compound	functional	remark	electron barrier [eV]
amorphous Nb0.8Y0.2O2.3 on 4H-SiC	ML-r²SCAN with hybrid band edges	a learned potential made the glass; this method failed a lab check	-0.2
Al0.9Y0.1O1.5 deposited on 4H-SiC	ML-r²SCAN with hybrid band edges	a learned potential made the glass; this method failed a lab check	0.9
amorphous Sc0.8Ta0.2O1.24N0.31 on 4H-SiC	ML-r²SCAN with hybrid band edges	a learned potential made the glass; this method failed a lab check	0.1
Nb0.7Sm0.3O2.2 deposited on 4H-SiC	ML-r²SCAN with hybrid band edges	a learned potential made the glass; this method failed a lab check; 4f levels left out	-0.2